Surrogate-model predictions for real and hypothetical materials (not simulated directly)

| Crystal | Functional | Remark | Predicted gap without tail states [eV] |
|---|---|---|---|
| a-Ga16Ge15Si15Te54 (at.%) | ML-r2SCAN+D3 | a learned potential made the glass | 1.22 |